Output of a DFT surrogate for known or invented materials

Compound	Symmetry	Functional	Optical absorption coefficient for vertical transitions at a wavelength of 589 nm [per μm]
NaLi4Th4Ag3Cl24	P-1, #2	ML-r2SCAN+rVV10 shifted to the HSE06 gap	0.0